Predictions of a model fitted to DFT for materials that may not exist (not simulated directly).

Within ML-r2SCAN, a crystalline Ru3Nb gate electrode on amorphous ZrO2 (remark: a learned potential made the glass; this method failed a lab check) is found to have an effective work function of 4.20 eV. Within ML-r2SCAN, amorphous Ta46Si44Ti10 oxide (remark: a learned potential made the glass) is found to have a predicted gap with tail states of 3.62 eV. Tm3Ca in P63/mmc was studied in ML-r2SCAN, where its formation energy equals 0.04 eV/atom. A neutral vacant Si site in Nb6SiTe10 in R-3m, rhombohedral (Si-rich) was studied in ML-r2SCAN, where its formation energy equals 0.24 eV. Within ML-r2SCAN+U and HSE06, NiSnTe2O6 in P42/mnm, tetragonal is found to have an electronic permittivity of 4.66. AlN (000-1) contacted by Sb was studied in ML-r2SCAN, where its interface energy equals 1.94 J/m². Within ML-HSE06, the (010) surface of TiO2 in P21/c (from the bulk band edges) is found to have an ionization potential of 8.70 eV. Within ML-r2SCAN+U, a (0001)-oriented surface of KNi2IO6 in R-3, rhombohedral is found to have an ionization potential of 3.88 eV. Within ML-r2SCAN+rVV10, a (0 1 0)-oriented surface of TaSi5B23 in Cm, monoclinic is found to have an ionization potential of 4.91 eV. The (001) surface of Ba9Lu2Mg6O18 in P1 was studied in ML-r2SCAN, where its ionization potential equals 3.47 eV. An isolated Rh solute atom in face-centered tetragonal indium was studied in ML-r2SCAN, where its heat of solution from its element equals -0.12 eV. Within ML-r2SCAN+rVV10, orthorhombic Bi2TeO6 (110) on a fluorite-type NiSi2 (110) substrate, lattice match 2 (remark: this method failed a lab check) is found to have a work of separation of 2.20 J/m². non-crystalline SnZrGaOx (Sn:Zr:Ga = 46:40:14) was studied in ML-r2SCAN+rVV10 (remark: a learned potential made the glass), where its density equals 5.96 g/cm³. Within ML-BEEF-vdW, on RPBE's structures, the (100) surface of Ni3B in Pm-3m is found to have an adsorption energy of CO by BEEF-vdW of -1.89 eV. Within ML-r2SCAN, the (011) surface of SrZr6Pd2PbC4 in P2/m is found to have a surface energy of 1.47 J/m2. a Hf3Au gate electrode on amorphous SiO2 was studied in ML-r2SCAN (remark: a learned potential made the glass), where its unrelaxed work of separation equals 2.44 J/m². Within ML-r2SCAN, SiB in P-3m1 is found to have a predicted band gap of 0.08 eV. Within ML-r2SCAN and r2SCAN+rVV10, ordered ZnTe0.25S0.75 in P-43m, cubic is found to have an electronic permittivity of 6.09. Within ML-r2SCAN, the titanium tin ruthenium oxide TiSn8RuO20 in Cmm2, orthorhombic (temperature: 300) is found to have a mean lattice thermal conductivity with one isotope of each element at 300 K by the Boltzmann equation in r2SCAN of 24.4 W/(m K). Within ML-r2SCAN, SrCu3Ru4O12 in Im-3 is found to have a formation energy of -1.27 eV/atom. the potassium iron telluride K2FeTe2 in C2/m, monoclinic was studied in ML-r2SCAN, where its hole mass equals 9.8 m_e. Within ML-r2SCAN+rVV10 with HSE06 band edges, V(110) on Li2O(111) (antifluorite structure) is found to have an electron barrier of 3.84 eV. CaGeF6 in R-3, rhombohedral was studied in ML-r2SCAN and r2SCAN+rVV10, where its electronic permittivity equals 1.95. the lutetium molybdenum oxide Lu2MoO6 in I-42m, tetragonal was studied in ML-r2SCAN, where its hole mass equals 2.90 m_e. A substitutional As impurity at the Se site in MgCd2Se2S in Cmc21, orthorhombic was studied in ML-DD-RSH-CAM (remark: further charges may be stable), where its transition level above valence band (0/-1) equals 1.65 eV. Within ML-HSE06 with spin–orbit coupling, In0.0625Al0.9375As/In0.375Al0.625As0.125P0.875 on AlAs0.3125Sb0.6875(001) (remark: this method failed a lab check) is found to have an electron barrier from the first layer into the second of -0.06 eV. Within ML-HSE06, C on O's site in SrLaInO4 in Pca21 (remark: further charges may be stable) is found to have a transition level above valence band (0/-1) of 2.80 eV. Within ML-r2SCAN+U, CdCoGeO4 in P4122, tetragonal is found to have a hole mass of 7.4 m_e. Within ML-r2SCAN, a MnZr gate electrode on amorphous ZrO2 (remark: a learned potential made the glass) is found to have a unrelaxed work of separation of 3.75 J/m². Within ML-HSE06, K4Sc4Si7GeO24 in P1, triclinic is found to have an electronic permittivity of 2.73. Within ML-r2SCAN, WInAs in Cm is found to have a predicted band gap of 0.00 eV. Within ML-r2SCAN+rVV10, Ir (001) on top of B-ended aluminium diboride-type MgB2 (10−14) (remark: this method failed a lab check) is found to have a work of separation of 4.22 J/m².